These calculated values have been blurred a little, so none is exact.

The conduction band lineup (TeO₂ measured from HfNBr) for a TeO₂/HfNBr heterobilayer, according to approximate r²SCAN+rVV10 with HSE06 band edges, is about 1.19 eV.
Applied to a PtSTe/ZrSeS heterobilayer (remark: unreliable, as it has next to no gap), approximate r²SCAN+rVV10 with HSE06 band edges gives the conduction band lineup (PtSTe measured from ZrSeS) as about 1.01 eV.
Our approximate r²SCAN+rVV10 with HSE06 band edges estimate of the conduction band lineup (MoS₂ measured from BiOI) for a MoS₂/BiOI heterobilayer is 0.44 eV.
The table lists the approximate r²SCAN+rVV10 with HSE06 band edges conduction band lineup (Bi₂Te₂S measured from phosphorene) for a Bi₂Te₂S/phosphorene heterobilayer as about -1.0 eV.
System: BiOCl on CdPSe3; functional: approximate r²SCAN+rVV10 with HSE06 band edges; conduction band lineup (BiOCl measured from CdPSe₃): about -0.72 eV.
Within approximate r²SCAN+rVV10 with HSE06 band edges, the conduction band lineup (PdS₂ measured from GaSe) for a PdS₂/GaSe heterobilayer comes to -0.9 eV.
The approximate r²SCAN+rVV10 with HSE06 band edges value of the conduction band lineup (ZnPS₃ measured from ZrSSe) for a ZnPS₃/ZrSSe heterobilayer is about 1.77 eV.
